Machine-learned estimates follow: all values approximate what the named method would give, and none is a calculation or measurement. Some random noise has been added.

When interstitial F where Nb (bcc) meets SiGe(110) (remark: an idealized interface) is treated with surrogate r2SCAN, the segregation energy (best interface site versus semiconductor bulk, negative values favour pile-up) is about -1.4 eV.
For interstitial Cr and Ga at a site normally held by Ge on neighbouring sites in GeO2 (P42/mnm) (remark: all defects neutral), the surrogate HSE06 pair binding energy is about 4.13 eV.
Turning to Zr5Si3 (Mn5Si3 type) on Si(111) with interstitial Na at the interface (remark: an idealized interface), the surrogate r2SCAN energy of segregation (dopant at the optimal interface site minus dopant in the semiconductor) amounts to -0.5 eV.
Evaluating the interface segregation energy (referenced to the dopant inside the semiconductor, negative if the best interface site attracts it) for a single In atom replacing Si at the plane of contact between YH2 and Si(001) (remark: an idealized interface) with surrogate r2SCAN gives -0.9 eV.
According to surrogate HSE06, the interstitial binding energy (relative to the existing neutral cluster and a distant neutral interstitial, positive if bound) for an interstitial Mo atom held at a dopant-vacancy complex of composition Al3V in Si equals 2.7 eV.
Applied to an interstitial Ag atom at the interface that Si(111) forms with Lu3Si5 (remark: an idealized interface), surrogate r2SCAN gives the interfacial segregation energy (energy at the preferred interface site, taking the semiconductor interior as zero) as about -1.9 eV.
In the surrogate r2SCAN description of one B atom in place of a host Si atom at an interface site in the ScAl3/Si(110) stack (remark: an idealized interface), the interface segregation energy (lowest-energy interface site minus semiconductor bulk site) is -1.2 eV.
The surrogate r2SCAN+rVV10 functional places the work of separation (relaxed separated slabs minus the joined interface, per unit area, with the impurity on its preferred side) for the Cu3Au(111)/tetragonal zirconia-type ZrO2(101) junction incorporating 1.0e15 P atoms per square centimetre (remark: this method failed a lab check: a work of adhesion's change between two substrates) at 0.60 J/m2.
Within the surrogate r2SCAN approximation, the segregation energy (energy change on moving the dopant from inside the semiconductor to its most stable interface site) for the Se-on-Si substitution placed at the Ta3Au (relaxed from COD 1510309)-on-Si(110) interface (remark: an idealized interface) takes the value about -2.95 eV.
For the interface segregation energy for substitutional Mg at the interface between IrSn (relaxed from COD 1522618) and Ge(001) (remark: an idealized interface), the surrogate r2SCAN value is -1.57 eV.
If surrogate r2SCAN+rVV10 is used for the TiN(001)/WC-ended ζ-Fe2N-type W2C(110) interface with 7.5e14 atoms/cm² of B (remark: this method has passed no lab check, and failed one on pairs that react), the resulting film-substrate work of separation (including relaxation, with the impurity remaining on the surface where it is more stable) is 2.31 J/m².
When the Li_i defect attached to the In3V complex in Ge (Fd-3m) (remark: all defects neutral) is treated with surrogate HSE06, the interstitial trapping energy is 1.1 eV.
The surrogate r2SCAN prediction for the solute segregation energy (energy with the dopant at its preferred interface site less that with it in the semiconductor) of TiCu2Al on Ge(111) with As on the Ge sublattice at the interface (remark: an idealized interface) is -1.3 eV.
